Approximate values: calculated results with some random noise added.

At the approximate r2SCAN+rVV10 level, the ideal work of separation (W_sep) for TiW(100) [bcc (100)] with a GdSb(100) overlayer is about 2.5 J/m2.
For the ΔSBH for electrons of the selenium dopant replacing germanium at site 6 of plane 1, next to 3 Ti, 3 Ge and 2 Si atoms, in an amorphous Ti0.50(Si,Ge)0.50 contact to Si0.5Ge0.5 (wide sample 3), approximate r2SCAN (VASP, unrelaxed) yields -0.1 eV.
System: W Σ3(111) with substitutional S at the compressed GB site; functional: approximate r2SCAN (VASP, on a learned potential's structure, coarse mesh); ΔE_seg per defect: about -3.39 eV.
In the approximate r2SCAN with HSE06 band edges description of TiAl on H-terminated diamond(001) (remark: this method failed its lab check), the ΦBn is about 3.9 eV.
Result for the Pd(001)–NiSi(210) interface (remark: this method failed its lab check), approximate r2SCAN+rVV10 level, separation work: about 3.89 J/m2.
[approximate HSE06 + spin-orbit coupling] The hole barrier from the first layer into the second layer for the interface of Zn0.5625Cd0.4375Se with MgSe on CdS0.75Se0.25(001) is 1.01 eV.
Evaluating the E(solute at interface) − E(solute in bulk GaAs) for boron sitting on aluminum or gallium sites where the Al0.25Ga0.75As layer meets the underlying GaAs(001) (0.78×10¹⁴ per cm²) with approximate r2SCAN gives 0.00 eV.
For substitutional As on Ge site 2 (4 Ti, 1 Ge and 1 Si neighbors) in the amorphous Ti0.62(Si,Ge)0.38 contact film on Si0.5Ge0.5 (sample 2), we find the approximate HSE06 + spin-orbit coupling segregation energy relative to the bulk to be -1.60 eV.
